Wherever a method is named below, the value is a machine-learned estimate of what it would give, not a calculation or measurement. Some random noise has been added.

Evaluating the neutral-pair binding energy (positive when the pair is more stable than its separate neutral parts) for monolayer WS2 with a single Li adatom sitting right next to N at a site normally held by S with surrogate HSE06 gives 3.0 eV.
Our surrogate HSE06 estimate of the pair binding energy (neutral charge states, negative if unbound) for one O atom in place of a host S atom with one N atom in place of a host S atom as its nearest neighbour in bulk 2H-WS2 is about -0.2 eV.
Result for an extra vanadium atom between lattice sites and the Zn interstitial on neighbouring sites in C (Fd-3m), surrogate HSE06 level, binding energy (drop in energy from two distant neutral defects to one neutral pair): 4.80 eV.
Surrogate HSE06 neutral-state binding energy for the nearest-neighbour configuration of S substituting for O and the O monovacancy in hafnon, HfSiO4: about 0.75 eV.
Going by surrogate HSE06, the pairwise binding energy for zinc-blende AlAs in which the Al monovacancy has captured the Na_i defect (remark: all defects neutral) should be 3.47 eV.
Entry for Hf at an interstitial site next to a single Nb atom replacing Al in Al2O3 (R-3c): surrogate HSE06 pair binding energy (energy of the isolated neutral defects minus that of the neutral pair) = 2.6 eV.
For the pair binding energy (energy of the isolated neutral defects minus that of the neutral pair) of the O monovacancy and interstitial Ta side by side in quartz-type GeO2, surrogate HSE06 yields 1.28 eV.
Note on the nearest-neighbour pair of a single La atom replacing Cd and the Te monovacancy in zinc-blende CdTe (remark: all defects neutral): binding energy with surrogate HSE06 is about 0.1 eV.
Surrogate HSE06 puts the defect-pair binding energy (all species neutral, positive for attraction) for a pair of adjacent defects in Hf0.5Zr0.5O2 in hafnia's polar orthorhombic form, with Hf and Zr in alternate (001) planes comprising the B_Hf substitutional defect and Co occupying one Zr site at about 0.6 eV.
The surrogate HSE06 data give the pair stabilization energy (energy saved by combining two neutral defects into a neutral complex) for Ni at an interstitial site and W at a site normally held by Ti side by side in SrTiO3 (I4/mcm) as about 2.0 eV.
With exchange and correlation described by surrogate HSE06, the defect binding energy (pair and separate parts all uncharged, positive means bound) for B on the Mo sublattice with a single Cl atom replacing S as its nearest neighbour in monolayer MoS2 is 2.6 eV.
The surrogate HSE06 result for the binding energy (neutral pair relative to its separate neutral parts, positive if bound) of the Hf_i defect paired with one Te atom in place of a host F atom at nearest-neighbour distance in fluorite CaF2 is 6.7 eV.
